Estimates for ideal, clean interfaces

ML-predicted r²SCAN+rVV10 gives cubic LaNi<sub>2</sub>(111) covered by α2-Ti<sub>3</sub>Al(0001) a work of separation of 2.76 J/m².
ML-predicted r²SCAN+rVV10 gives tetragonal Y<sub>2</sub>BiO<sub>2</sub>(101) covered by cubic YPo(100) a work of separation of 0.67 J/m².
ML-predicted r²SCAN+rVV10 predicts that rock-salt HgPo(110) covered by fcc Cu(110) has a work of separation of 2.17 J/m².
ML-predicted r²SCAN+rVV10 predicts that bcc W(110) covered by orthorhombic Pd<sub>2</sub>B(110) has a work of separation of 3.75 J/m².
ML-predicted r²SCAN+rVV10 gives orthorhombic ScSi(010) covered by β-W(100) a work of separation of 3.37 J/m².
ML-predicted r²SCAN+rVV10 predicts that P4/mmm FePt(001) on P4/mmm PdHg(111) has a work of separation of 3.54 J/m².
ML-predicted r²SCAN+rVV10 predicts that B2 VTc(111) covered by tetragonal Pd<sub>4</sub>Se(001) has a work of separation of 5 J/m².
ML-predicted r²SCAN+rVV10 predicts that tetragonal Co<sub>2</sub>B(211) covered by cubic LaZn(100) has a work of separation of 3.59 J/m².
ML-predicted r²SCAN+rVV10 gives an Al(001)/HfO<sub>2</sub>(100) (polar orthorhombic hafnia type) stack (remark: this method failed a lab check: a work of adhesion's change between two substrates) a work of separation of 1.14 J/m².
ML-predicted r²SCAN+rVV10 predicts that orthorhombic MgSiN<sub>2</sub>(120) covered by rhombohedral B<sub>6</sub>P(01-12) has a work of separation of 3.1 J/m².
ML-predicted r²SCAN+rVV10 gives P-6m2 ZrTe(10-11) on Pca21 HfO2(210) (remark: this method failed a lab check: work of separation) a work of separation of 1.82 J/m².
ML-predicted r²SCAN+rVV10 gives fcc Ni(100) covered by cubic V<sub>3</sub>Ge(100) a work of separation of 5.06 J/m².
ML-predicted r²SCAN+rVV10 predicts that Cmc21 Ag5SbS4(010) on R-3m TlBiS2(01-12) has a work of separation of 0.6 J/m².
ML-predicted r²SCAN+rVV10 predicts that α-GaGeTe(0001) covered by trigonal Pr<sub>2</sub>O<sub>2</sub>S(0001) has a work of separation of 0.42 J/m².
ML-predicted r²SCAN+rVV10 predicts that Ibam SiS2(010) on I-42d ZnCN2(100) has a work of separation of 0.24 J/m².
ML-predicted r²SCAN+rVV10 gives a Rh(001)/B-terminated aluminium diboride-structured HfB<sub>2</sub>(0001) stack (remark: this method has passed no lab check, and failed one on pairs that react) a work of separation of 5.66 J/m².
ML-predicted r²SCAN+rVV10 gives hexagonal AlB<sub>2</sub>(10-11) covered by bcc Mo(110) a work of separation of 4.13 J/m².
ML-predicted r²SCAN+rVV10 gives tetragonal HfH<sub>2</sub>(101) covered by orthorhombic PtGe(001) a work of separation of 2.1 J/m².
ML-predicted r²SCAN+rVV10 predicts that tetragonal LaOCl(001) covered by cubic RuAl(100) (remark: this method failed a lab check: work of separation) has a work of separation of 1.16 J/m².
ML-predicted r²SCAN+rVV10 gives Au(001) on LiF(001) (rock salt structure) (remark: this method failed a lab check: a work of adhesion's change between two substrates) a work of separation of 0.46 J/m².
ML-predicted r²SCAN+rVV10 predicts that P42/mnm CoGa3(111) on Pmmn TaNi3(100) has a work of separation of 3.29 J/m².
ML-predicted r²SCAN+rVV10 predicts that a Cr(110)/α-MoB-structured MoB(112) stack (remark: this method has passed no lab check, and failed one on pairs that react) has a work of separation of 4.36 J/m².
ML-predicted r²SCAN+rVV10 predicts that monoclinic HfSe<sub>3</sub>(10-1) covered by c-BN(110) has a work of separation of 0.44 J/m².
ML-predicted r²SCAN+rVV10 predicts that tetragonal Nb<sub>3</sub>B<sub>2</sub>(100) covered by MAX-phase Ti<sub>2</sub>AlN(0001) has a work of separation of 4.88 J/m².